ML estimates for materials that may not exist (not simulated directly)

[ML-r2SCAN+rVV10] single-layer GaS supported on Zn(10-10): unrelaxed work of adhesion = 0.31 J/m^2
[ML-r2SCAN+rVV10] single-layer WSi2N4 supported on NiTe2: unrelaxed work of adhesion = 0.28 J/m^2
[ML-r2SCAN+rVV10] monolayer TiS3 on Ni(111): unrelaxed work of adhesion = 2.31 J/m^2
[ML-r2SCAN+rVV10] monolayer TiS3 on Td-MoTe2: unrelaxed work of adhesion = 0.32 J/m^2